Estimated by a model fitted to DFT

Q: What does surrogate r2SCAN+rVV10 give for a CaWO₄(112) [I4₁/a]/SiO₂(110) [I4̄2d] junction?
A: The separation work is 1.75 J/m².

Q: What does surrogate r2SCAN+rVV10 give for a LaGa₂(0001) [P6/mmm]/NdZn(111) [Pm3̄m] junction?
A: The separation work is 2.27 J/m².

Task: estimate the surrogate r2SCAN+rVV10 result for a ZrSi(111) [Cmcm]/LiZn(100) [Fd3̄m] junction.
Answer: separation work 1.84 J/m²

Task: estimate the surrogate r2SCAN+rVV10 result for P6/mmm ZrB2(11-20) on P63/mmc AlTi4N3(0001).
Answer: separation work 4.48 J/m²

Task: estimate the surrogate r2SCAN+rVV10 result for a La₁₀Si₈O₃(101̄0) [P6/mmm]/Nb₂O₅(100) [C2/c] junction (remark: this method failed a lab check: work of separation).
Answer: separation work 1.8 J/m²

Task: estimate the surrogate r2SCAN+rVV10 result for a Cr₅B₃(112) [I4/mcm]/La(111) [Fm3̄m] junction.
Answer: separation work 3.53 J/m²

Q: What does surrogate r2SCAN+rVV10 give for I4/mcm Nb5Ge3(110) on P-6m2 ZrTe(10-10)?
A: The separation work is 1.42 J/m².

Task: estimate the surrogate r2SCAN+rVV10 result for a Cr(100) [Im3̄m]/Zr₂Ni(101) [I4/mcm] junction.
Answer: separation work 2.98 J/m²

Q: What does surrogate r2SCAN+rVV10 give for a HoS(100) [Fm3̄m]/Ti₂C(100) [Fd3̄m] junction?
A: The separation work is 1.8 J/m².

Task: estimate the surrogate r2SCAN+rVV10 result for a Ta₂Si(112) [I4/mcm]/SrMg₂Bi₂(0001) [P3̄m1] junction (remark: this method failed a lab check: work of separation).
Answer: separation work 2.19 J/m²

Q: What does surrogate r2SCAN+rVV10 give for Sc(0001) on Zr-ended CaZrO3(010) (orthorhombic perovskite structure) (remark: this method failed a lab check: a work of adhesion's change between two substrates)?
A: The ideal work of separation (W_sep) is 2.01 J/m².

Task: estimate the surrogate r2SCAN+rVV10 result for Immm Nb3B4(001) on P21/c NdPO4(010) (remark: this method failed a lab check: work of separation).
Answer: separation work 1.47 J/m²

Task: estimate the surrogate r2SCAN+rVV10 result for R-3m RbLaSe2(10-14) on I-42d AgGaS2(110).
Answer: separation work 0.55 J/m²

Q: What does surrogate r2SCAN+rVV10 give for P63/mmc GaSe(0001) on I4/mmm Tb2O2Te(101)?
A: The separation work is 0.4 J/m².

Q: What does surrogate r2SCAN+rVV10 give for P6222 NbSi2(10-10) on P42/mnm Bi2MgO6(100) (remark: this method failed a lab check: work of separation)?
A: The separation work is 4.59 J/m².

Task: estimate the surrogate r2SCAN+rVV10 result for Fm-3m TiN(100) on Fm-3m Co2MnAl(100).
Answer: separation work 3.02 J/m²